Formula; Symmetry; Theory; Remark; Result
Tl3CuIn4Se8; P21; ML-DFT-r2SCAN; -; bulk elastic modulus 25.2 GPa
Cl6PdRe; Pm-3m; ML-r2SCAN+rVV10; -; formation energy per atom -0.75 eV atom⁻¹
Hf3Sn2I4Br12; P-3m1; ML-r2SCAN+rVV10; -; predicted energy band gap 2.42 eV
Se-As-Ge glass (28 at.% As and 17 at.% Ge, balance Se); -; ML-r2SCAN+D3; a learned potential made the glass; ΔEf -0.08 eV atom⁻¹